# ML estimates for real and hypothetical materials

[ML-r2SCAN shifted to the HSE06 gap] cubic Y3KF10: photon energy at which the direct absorption coefficient reaches 10 μm⁻¹ = 10.0 eV
[ML-r2SCAN+rVV10 shifted to the HSE06 gap] LaSb2Te9As3 [P-1, no. 2]: photon energy at which the direct absorption coefficient reaches 10 μm⁻¹ = 1.4 eV
[ML-r2SCAN shifted to the HSE06 gap] C14H12N2NiO2 [P21/c, no. 14]: photon energy at which the direct absorption coefficient reaches 10 μm⁻¹ = 3.4 eV
[ML-r2SCAN shifted to the HSE06 gap] ScBaF5 [Immm, no. 71]: photon energy at which the direct absorption coefficient reaches 10 μm⁻¹ = 9.5 eV
[ML-r2SCAN shifted to the HSE06 gap] NbMg2AcN4 [Pmn21, no. 31]: photon energy at which the direct absorption coefficient reaches 10 μm⁻¹ = 4.2 eV
[ML-r2SCAN+rVV10 shifted to the HSE06 gap] P9H12N2O6 [P1, no. 1]: photon energy at which the direct absorption coefficient reaches 10 μm⁻¹ = 4.4 eV
[ML-r2SCAN shifted to the HSE06 gap] Sn3Mg4Ba2O12 [Pbam, no. 55]: photon energy at which the direct absorption coefficient reaches 10 μm⁻¹ = 5.4 eV
[ML-r2SCAN+rVV10 shifted to the HSE06 gap] Ge11H12N6O3 [Cc]: photon energy at which the direct absorption coefficient reaches 10 μm⁻¹ = 4.4 eV
[ML-r2SCAN shifted to the HSE06 gap] MnLa2GeO6 [R-3, no. 148]: photon energy at which the direct absorption coefficient reaches 10 μm⁻¹ = 4.9 eV
[ML-r2SCAN+U shifted to the HSE06 gap] Nb2CrSr2O8 [P-1, no. 2]: photon energy at which the direct absorption coefficient reaches 10 μm⁻¹ = 3.8 eV
[ML-r2SCAN shifted to the HSE06 gap] VTl3O7 [Cmcm, no. 63]: photon energy at which the direct absorption coefficient reaches 10 μm⁻¹ = 2.6 eV
[ML-r2SCAN+U shifted to the HSE06 gap] Al19CrO30 [P1]: photon energy at which the direct absorption coefficient reaches 10 μm⁻¹ = 7.7 eV
[ML-r2SCAN shifted to the HSE06 gap + spin-orbit coupling] La4O3(BO3)2 [P21/c]: photon energy at which the direct absorption coefficient reaches 10 μm⁻¹ = 6.2 eV
[ML-r2SCAN shifted to the HSE06 gap] ThCaN2 [P63/mmc, no. 194]: photon energy at which the direct absorption coefficient reaches 10 μm⁻¹ = 3.0 eV
[ML-r2SCAN+rVV10 shifted to the HSE06 gap] Se12H12F4O8Zn [P-1, no. 2]: photon energy at which the direct absorption coefficient reaches 10 μm⁻¹ = 3.4 eV
[ML-r2SCAN+rVV10 shifted to the HSE06 gap] Na3Sc3SnS8 [R-3m]: photon energy at which the direct absorption coefficient reaches 10 μm⁻¹ = 3.1 eV
[ML-r2SCAN+rVV10 shifted to the HSE06 gap] Ba5RaS6 [P-31c]: photon energy at which the direct absorption coefficient reaches 10 μm⁻¹ = 3.6 eV
[ML-r2SCAN+rVV10 shifted to the HSE06 gap] Sn2SrO4 [R3, no. 146]: photon energy at which the direct absorption coefficient reaches 10 μm⁻¹ = 3.4 eV
[ML-r2SCAN+rVV10 shifted to the HSE06 gap] In2Ag3CsCl6 [C2/m, no. 12]: photon energy at which the direct absorption coefficient reaches 10 μm⁻¹ = 3.9 eV
[ML-r2SCAN+U shifted to the HSE06 gap] Mg3Cd2CuW4O16 [C2]: photon energy at which the direct absorption coefficient reaches 10 μm⁻¹ = 2.3 eV
[ML-r2SCAN shifted to the HSE06 gap] InAgCu2F8 [I422]: photon energy at which the direct absorption coefficient reaches 10 μm⁻¹ = 3.6 eV
[ML-r2SCAN+U shifted to the HSE06 gap] In3AlF6 [R-3]: photon energy at which the direct absorption coefficient reaches 10 μm⁻¹ = 3.0 eV
[ML-r2SCAN shifted to the HSE06 gap + spin-orbit coupling] Tl4PoI2 [I-42d, no. 122]: photon energy at which the direct absorption coefficient reaches 10 μm⁻¹ = 1.7 eV
[ML-r2SCAN+U shifted to the HSE06 gap] beta-UNiO4: photon energy at which the direct absorption coefficient reaches 10 μm⁻¹ = 3.7 eV
[ML-r2SCAN+rVV10 shifted to the HSE06 gap] As9H14C9N3Cl [P-1, no. 2]: photon energy at which the direct absorption coefficient reaches 10 μm⁻¹ = 2.7 eV
[ML-r2SCAN+rVV10 shifted to the HSE06 gap] Ag3YCl6 [C2/m, no. 12]: photon energy at which the direct absorption coefficient reaches 10 μm⁻¹ = 5.3 eV
[ML-r2SCAN+U shifted to the HSE06 gap] ZnNiScP3O12 [Cc, no. 9]: photon energy at which the direct absorption coefficient reaches 10 μm⁻¹ = 1.9 eV
[ML-r2SCAN+rVV10 shifted to the HSE06 gap] S20H20Br2MnN4O2 [P-1, no. 2]: photon energy at which the direct absorption coefficient reaches 10 μm⁻¹ = 4.0 eV
[ML-r2SCAN+rVV10 shifted to the HSE06 gap] C32H22Cl2Br2O4Pd [P-1, no. 2]: photon energy at which the direct absorption coefficient reaches 10 μm⁻¹ = 3.6 eV
[ML-r2SCAN+U shifted to the HSE06 gap] UFeMn2O6 [P1, no. 1]: photon energy at which the direct absorption coefficient reaches 10 μm⁻¹ = 2.6 eV
[ML-r2SCAN shifted to the HSE06 gap] HfURb2O6 [Fm-3m, no. 225]: photon energy at which the direct absorption coefficient reaches 10 μm⁻¹ = 4.4 eV
[ML-r2SCAN+rVV10 shifted to the HSE06 gap] ZrZnCs2Se4 [Fddd, no. 70]: photon energy at which the direct absorption coefficient reaches 10 μm⁻¹ = 3.8 eV